| crystal | theory | remark | result |
|---|---|---|---|
| Nb3V–a-SiO2 interface | ML-r2SCAN | a learned potential made the glass; this method failed a lab check | effective work function 3.92 eV |
| glassy (HfO2)0.621(Y2O3)0.241(Ta2O5)0.138 | ML-r2SCAN+rVV10 | a learned potential made the glass | ΔEf -3.65 eV per atom |